Estimated by a model fitted to DFT

Formula; Functional; Remark; Result
P42/mnm MgSb2O6(001) on R-3m KLaTe2(10-14); surrogate r²SCAN+rVV10; -; work of separation per unit area 1.7 J/m2
film of AgScO2 (01-12) on NaRhO2 (10-14); surrogate r²SCAN+rVV10; -; work of separation per unit area 2 J/m2
film of YH2 (110) on Cu2CdSiTe4 (001); surrogate r²SCAN+rVV10; this method failed a lab check: work of separation; work of separation per unit area 1.3 J/m2
P213 PdGa(100) on P41212 Ti5Si4(101); surrogate r²SCAN+rVV10; -; work of separation per unit area 2.7 J/m2
Fm-3m Ni(100) on R3m NiS(11-20); surrogate r²SCAN+rVV10; -; work of separation per unit area 3.1 J/m2
film of SnTe (100) on KBr (100); surrogate r²SCAN+rVV10; -; work of separation per unit area 0.3 J/m2
Mo (110) coating on Ta-terminated tungsten carbide-type TaN (0001); surrogate r²SCAN+rVV10; this method has passed no lab check, and failed one on pairs that react; interface separation energy 6.5 J/m2
Tl (0001) coating on Ta-terminated tungsten carbide-type TaN (0001); surrogate r²SCAN+rVV10; this method has passed no lab check, and failed one on pairs that react; interface separation energy 2.5 J/m2
Imm2 Cu2SnTe3(010) on P42/mnm GeO2(100); surrogate r²SCAN+rVV10; this method failed a lab check: work of separation; work of separation per unit area 0.4 J/m2
I4/mmm Gd2BiO2(001) on Fd-3m HfW2(111); surrogate r²SCAN+rVV10; -; work of separation per unit area 3.4 J/m2
film of PbF2 (111) on NiO (100); surrogate r²SCAN+rVV10; -; work of separation per unit area 0.8 J/m2
film of TiSe2 (0001) on Fe3O4 (111); surrogate r²SCAN+rVV10; -; work of separation per unit area 1.7 J/m2
film of TaAs (001) on SiC2N4 (100); surrogate r²SCAN+rVV10; this method failed a lab check: work of separation; work of separation per unit area 2.6 J/m2
film of Au (111) on LuIr2 (100); surrogate r²SCAN+rVV10; -; work of separation per unit area 3 J/m2
CoAl (110) coating on Ti-terminated PbTiO3 (100); surrogate r²SCAN+rVV10; this method failed a lab check: a work of adhesion's change between two substrates; interface separation energy 1.9 J/m2
film of Ru (10-10) on K2S (111); surrogate r²SCAN+rVV10; this method failed a lab check: work of separation; work of separation per unit area 0.9 J/m2
film of LaTe (100) on HfB2 (10-11); surrogate r²SCAN+rVV10; -; work of separation per unit area 2.2 J/m2
film of RuGa2 (001) on CaGa2As2 (10-14); surrogate r²SCAN+rVV10; -; work of separation per unit area 1.5 J/m2
film of Li2O (111) on cubic CdSe (111)A; surrogate r²SCAN+rVV10; -; work of separation per unit area 0.4 J/m2
Sr (111) coating on VSi-terminated V3Si (001); surrogate r²SCAN+rVV10; this method has passed no lab check, and failed one on pairs that react; interface separation energy 1.9 J/m2
film of PbBrF (001) on ZnIn2Se4 (001); surrogate r²SCAN+rVV10; -; work of separation per unit area 0.4 J/m2
RuAl (110) coating on Ti-terminated Ti2SC (0001); surrogate r²SCAN+rVV10; this method has passed no lab check, and failed one on pairs that react; interface separation energy 4.8 J/m2
film of trigonal GeO2 (10-10) on InGaO3 (0001); surrogate r²SCAN+rVV10; -; work of separation per unit area 2.4 J/m2
I-43d Y2C3(100) on P4/nmm LaOCl(001); surrogate r²SCAN+rVV10; this method failed a lab check: work of separation; work of separation per unit area 0.7 J/m2
film of Hf3AlN (021) on MgAl2Se4 (0001); surrogate r²SCAN+rVV10; this method failed a lab check: work of separation; work of separation per unit area 0.8 J/m2
Pnma SrNbO3(100) on Imma NiFe2O4(100) [spinel (110)]; surrogate r²SCAN+rVV10; this method failed a lab check: work of separation; work of separation per unit area 3.1 J/m2
I4/mcm Mo5Ge3(100) on P63/mmc Zr(10-10); surrogate r²SCAN+rVV10; -; work of separation per unit area 3.6 J/m2
film of Nb3S4 (10-10) on ScVO4 (101); surrogate r²SCAN+rVV10; this method failed a lab check: work of separation; work of separation per unit area 1.6 J/m2
film of HfMo2 (100) on NiSb (10-10); surrogate r²SCAN+rVV10; -; work of separation per unit area 3.8 J/m2
P6/mmm LaZn5(10-10) on I4/mcm Co2B(101); surrogate r²SCAN+rVV10; -; work of separation per unit area 3.4 J/m2
film of Pt (110) on BiFeO3 (11-20); surrogate r²SCAN+rVV10; this method failed a lab check: work of separation; work of separation per unit area 2 J/m2
film of PrPt2 (110) on Nb2AlC (10-10); surrogate r²SCAN+rVV10; -; work of separation per unit area 2.8 J/m2